ZrTiTe4 homobilayer | ML-r2SCAN+rVV10 (remark: this method failed a lab check) | work of separation: 0.343 J/m²
amorphous silicon tantalum oxynitride (Ta/(Si+Ta) = 0.39, N/(N+O) = 0.12) | an ML model of a learned potential | density: 4.25 g/cm³
Fe3TaSc2 (10-11) surface (space group No. 166) | ML-r²SCAN | work function: 3.06 eV
YAl0.25In0.75O3/NaNbO3 heterostructure on PbHfO3(001) | an ML model of a dielectric-dependent hybrid+SOC (remark: this method failed a lab check) | electron barrier from the first layer into the second: -1.87 eV
Zr3ScN (space group No. 221) | ML-r²SCAN | bulk modulus: 124 GPa
MnNi2GeO6 (space group No. 33) | ML-r2SCAN+U (remark: without LO-TO splitting) | highest zone-center phonon: 759 cm⁻¹
In0.9375Ga0.0625As0.5625Sb0.4375/AlSb heterostructure on Al0.25Ga0.75Sb(001) | ML-HSE06+SOC (remark: this method failed a lab check) | hole barrier from the first layer into the second: 0.24 eV
zinc dihydroxide (space group No. 7) | ML-r2SCAN+D4 | static dielectric constant: 5.38
a-SiO2/(Ta,Sm)Ox/a-HfO2 (Ta:Sm = 75:25 in the interlayer) | ML-r²SCAN (remark: a learned potential made the glass; this method failed a lab check; the HfO2 is largely crystalline) | threshold shift: -0.194 V
InNi2Zr2Sb (space group No. 6) | ML-r2SCAN+rVV10 (remark: without LO-TO splitting) | highest zone-center phonon: 242 cm⁻¹
LaOCl(001)/Cr(110) interface | ML-r2SCAN+rVV10 (remark: this method failed a lab check) | work of separation: 0.74 J/m²
YSb on a Si(111) substrate | ML-r2SCAN with HSE06 band edges (remark: this method failed a lab check) | electron barrier: 0.39 eV
AgVMnBaO14 (space group No. 35) | ML-r2SCAN+rVV10 | estimated band gap: 0.74 eV
Dy(10-11) [P63/mmc]/RuSi(110) [P213] interface | ML-r2SCAN+rVV10 (remark: this method failed a lab check) | work of separation: 3.76 J/m²
CsBrF4 (space group Immm) | ML-r²SCAN | hole mass: 7.3 m_e
In0.5625Al0.0625Ga0.375P/GaAs heterostructure on Ge(110) | ML-HSE06+SOC (remark: this method failed a lab check) | electron barrier from the first layer into the second: -0.16 eV
ZrAgSi (space group P-62m) | ML-r²SCAN | formation energy: -0.50 eV per atom
NbPd3(112) [I4/mmm] deposited on Bi2Se3(0001) [R-3m] | ML-r2SCAN+rVV10 with HSE06 band edges (remark: this method failed a lab check) | electron barrier: -0.74 eV
molybdenum sulfoselenide (space group No. 160), Sn at the S position, at the chemical potential limit most favorable to the defect | ML-r2SCAN+rVV10 with HSE06 band edges (remark: further charges may be stable) | formation energy with Fermi level in mid gap: 1.82 eV
GaScNa2Br6 (space group No. 146) | ML-HSE | estimated band gap: 3.38 eV
SnCs2BrCl5 (space group No. 107) | ML-r2SCAN+rVV10 | estimated band gap: 2.58 eV
TaK3Te2Se2 (100) surface (space group No. 217) | ML-r2SCAN+rVV10 | ionization energy: 4.93 eV
PdFrIO6 (space group No. 149) | ML-HSE | electronic permittivity: 3.84
GaSbTe (space group No. 55) | ML-r2SCAN+rVV10 | mean lattice thermal conductivity with one isotope of each element at 300 K by the Boltzmann equation in r2SCAN: 4.6 W/(m K)